Ba2Cd(BO3)2 (space group C2/m, no. 12) was studied in ML-r2SCAN + SOC, where its VB spin splitting equals 0.00 meV.
SrRb2O2 (space group P-3m1) was studied in ML-DFT (r2SCAN), where its cohesive energy of the solid equals 3.55 eV/atom.
Pt2Pd3Zn4 (space group C2/m) was studied in ML-DFT (r2SCAN), where its optical dielectric constant (real part, 633 nm) equals -7.9.
Within ML-r2SCAN+rVV10, a film of Ni3P(110) (I-4) on InP(100) (F-43m) is found to have a minimum interfacial distance of 2.16 Å.
Within ML-DFT (r2SCAN), Ca2Ag3LaSn4 (space group I4mm) is found to have an interband ε_2 at 1.5 eV of 18.0.
Within ML-DFT (r2SCAN), Ca4SbMoRu6O24 (space group Pm) is found to have an electron spin polarisation at ε_F of 9 %.
Within ML-r2SCAN+rVV10 and r2SCAN, Sr2Al2S5 (space group P1, no. 1) is found to have an effective e_33 along the optimum direction of 0.44 C/m².
Within ML-r2SCAN + SOC, C12H12F4O8Sr (space group P-1) is found to have a spin-splitting coefficient α_CB of 0.0000 eV Å.